Values estimated by a neural network for materials that may not exist (not calculations)

ML-HSE06 with spin–orbit coupling gives the Mg0.3125Zn0.6875Se–Zn0.8125Cd0.1875Se0.875Te0.125 heterointerface, (001) orientation, at the in-plane lattice constant of Zn0.75Cd0.25Se (remark: this method failed a lab check) a hole barrier from the first layer into the second of -0.50 eV.
ML-r2SCAN predicts that MgGa7Bi8Pt16 intermetallic (P312) has a plasma frequency of 3.72 eV.
ML-r2SCAN predicts that a neutral missing bismuth atom in NBiS (P2_13) (bismuth chemical potential at its upper limit) has a defect formation energy of 1.83 eV.
ML-r2SCAN predicts that Ca2ScTe (Cmcm) has a plasma frequency of 1.81 eV.
ML-r2SCAN+rVV10 with HSE06 band edges gives RhTe2/monolayer InSe (remark: this method failed a lab check) an electron barrier of 0.86 eV.
ML-r2SCAN gives the (10-10) surface plane of ReFe3 intermetallic (P6_3/mmc) a work function of 4.66 eV.
an ML model of the study of a defect (r2SCAN, against HSE06's band edges) gives a silver interstitial defect in Cd5ZnO6 (cadmium zinc oxide) (C2/m) (remark: further charges may be stable) a defect's formation energy in mid-gap, under the growth that favours it of 2.19 eV.
ML-r2SCAN+rVV10 predicts that ordered ZnGeAs1.5P0.5 (C2) has a bulk modulus of 76 GPa.
ML-r2SCAN predicts that K2BeZn4Mo2O12 (P21212) has an estimated band gap of 3.23 eV.
ML-r2SCAN+rVV10 gives RbTlCdBr4 (rubidium thallium cadmium bromide) (P2_1/m) (remark: without LO-TO splitting) a top optical phonon of 197 cm⁻¹.
ML-r2SCAN predicts that ZnAl2O4 (zinc aluminum oxide) (Pnma) has an electronic permittivity by r2SCAN of 3.35.
ML-r2SCAN gives the (0001) surface plane of OsBeGe (osmium beryllium germanide) (P3_112) an ionization potential of 4.75 eV.
ML-r2SCAN gives the dilute limit of Mo doping in Al a heat of solution from its element of -0.88 eV.
ML-r2SCAN+rVV10 with HSE06 band edges gives cubic SnF3(100) with a tetragonal AgInSe2(110) overlayer a valence offset (film less substrate) of 2.11 eV.
ML-r2SCAN gives the (312) surface plane of CuAl2 intermetallic (I4/mcm) an adsorption energy of OH by r2SCAN of -1.56 eV.
ML-r2SCAN gives the (110) surface of OsNi3Bi2 (P-4m2) a work function of 4.13 eV.
ML-r2SCAN+rVV10 with HSE06 band edges predicts that Co(0001)/Sr-terminated SrSnO3(010) has an electron barrier of 0.27 eV.
ML-r2SCAN predicts that TiCu8Zn2 (C2/m) has a plasma frequency of 3.84 eV.
an ML model of the study of adsorption in HSE06+D4 (starting from r2SCAN's structures) gives the Zr3BS2(112) surface (Immm) an adsorption energy of N by HSE06+D4 of -1.68 eV.
ML-r2SCAN with HSE06 band edges gives oxygen at the fluorine position in AlF3 (aluminum fluoride) (R-3c) (remark: further charges may be stable) a transition level above valence band (+1/0) of 2.10 eV.
ML-r2SCAN, from the Fermi surface predicts that Sr4GdTa3O12 (P4/mmm) has a mean plasma frequency of 2.81 eV.
ML-r2SCAN+rVV10 predicts that amorphous Ga47Si45S8 (remark: a learned potential made the glass) has a Young's modulus of 98 GPa.
ML-r2SCAN+rVV10 with HSE06 band edges predicts that Ni(111)/Y2SiO5(−111) has an electron barrier of 3.06 eV.
ML-r2SCAN gives Ca8In2Ge (calcium indium germanide) (C2/m) a bulk modulus of 27.7 GPa.
ML-r2SCAN gives Ag2MgSiS4 (Pc) a mean lattice thermal conductivity with one isotope of each element at 300 K by the Boltzmann equation in r2SCAN of 0.60 W/(m K).
ML-r2SCAN predicts that La20Y6MgIr3Ru3 (Cmmm) has a plasma frequency of 1.86 eV.
ML-r2SCAN gives amorphous As7S88Se5 (remark: a learned potential made the glass) a static dielectric constant of 5.13.
an ML model of a learned potential predicts that amorphous Ge26Si8Sb34As32 has a density of 5.16 g/cm³.
ML-r2SCAN gives Ba3Si(BF4)4F6 (P1) an estimated band gap of 7.71 eV.
ML-r2SCAN with HSE06's shift predicts that amorphous 23.8Bi2O3-20.5Nb2O5-19.7Ta2O5-36.1TeO2 (mol%) (remark: a learned potential made the glass; this method failed a lab check) has an estimated Tauc gap of 3.86 eV.
ML-HSE06 predicts that the BNbO4(010) surface (C2/c) (from the bulk band edges) has an ionization potential of 9.15 eV.
ML-r2SCAN+rVV10 predicts that P and Sn on each other's sites in Sn5P7 (C2/m) (charge: 0) has an energy to exchange two nearby atoms of 0.60 eV.